According to ML-r2SCAN+rVV10, Cs2Mg2BiSb [P4mm] has a hole mass of 0.6 m_e.
According to ML-r2SCAN, ZrNb3C4 [R-3m] has a formation energy of -0.7 eV per atom.
According to ML-r2SCAN, Na3ScFe2O6 [P-4n2] has an electron effective mass of 12 electron masses.
According to ML-r2SCAN+rVV10, the Pd(111)–ML PtS2 interface has a unrelaxed work of separation of 1.8 J/m².